Estimated by a model fitted to DFT

According to ML-predicted HSE06, the W_Zn-H_i complex in cubic ZnSe has an energy released by the reaction W_Zn(0) + H_i(+1) → W_Zn–H_i(+1) of 1.07 eV.

At the estimated HSE06 level, the Sb_Sn-Si_Sn complex in rutile SnO2 shows a complex binding energy, Sb_Sn(+1) + Si_Sn(+1) → Sb_Sn–Si_Sn(+2) of -0.21 eV.

According to ML-estimated HSE06, the first-neighbour pair formed by substitutional Zn on the Al site and Ti occupying one Al site in θ-Al2O3 has a pair binding energy for a Fermi level at the valence band's top of -0.28 eV.

According to ML-estimated HSE06, S replacing an O atom paired with Y substituting for Hf in m-HfO2 has a binding energy of the complex formed via S_O(+4) + Y_Hf(-1) → S_O–Y_Hf(+3) of 1.22 eV.

According to ML-HSE06, the nearest-neighbour configuration of As at a site normally held by In and a vacancy on the P sublattice in zinc-blende InP has a defect-pair binding energy for As_In(0) + v_P(0) → As_In–v_P(0) of 1.36 eV.

According to ML-estimated HSE06, a complex of the Ti vacancy and P occupying one O site at nearest-neighbour separation in rutile (TiO2) has an association energy for P_O(+5) + v_Ti(-4) → P_O–v_Ti(+1) of 3.35 eV.

According to estimated HSE06, the nearest-neighbour configuration of the Cr interstitial and C at an interstitial site in 4H-SiC (space group P63mc) has a binding energy for E_F pinned at the conduction band's bottom of 2.32 eV.

According to ML-predicted HSE06, Au on the Si site next to an Au atom occupying a Si site in silicon has a binding energy for E_F pinned at the conduction band's bottom of 1.27 eV.

At the estimated HSE06 level, Mn on Al's site next to Sb on Al's site in wurtzite AlN shows a binding energy for Mn_Al(-1) + Sb_Al(-1) → Mn_Al–Sb_Al(-2) of 0.18 eV.

At the ML-predicted HSE06 level, a Fe atom at an interstitial site beside Ga on the W site in 2H-WS2 (space group P63/mmc) shows a binding energy (positive if they attract) (Ga_W(-2) + Fe_i(+1) → Ga_W–Fe_i(-1)) of 2.24 eV.

At the ML-predicted HSE06 level, the nearest-neighbour configuration of the Hf monovacancy and the La-on-Hf substitution in HfZrO4 (space group Pc) (an ordered alloy) shows a binding energy (positive if they attract) (La_Hf(-1) + v_Hf(0) → La_Hf–v_Hf(-1)) of 0.86 eV.

According to surrogate HSE06, Nb replacing a Ga atom beside B on the Ga site in wurtzite GaN (space group P63mc) has a binding energy when E_F lies at the valence band's top of 0.21 eV.